# Values estimated by a neural network for materials that may not exist

With ML-r2SCAN+rVV10, we obtain for tetragonal CaHfNi2BiSb in P-4m2, #115 a mean linear thermal expansion at 300 K of 10 ppm/K.